Predictions of a model fitted to DFT for materials that may not exist (not calculations).

[ML-r2SCAN+rVV10] SbPO3 in P21/c, at 300 K: c-axis lattice thermal conductivity = 2.51 W/mK
[ML-r2SCAN+U] LiMnO2 in C2/m, at 300 K: c-axis lattice thermal conductivity = 4.6 W/mK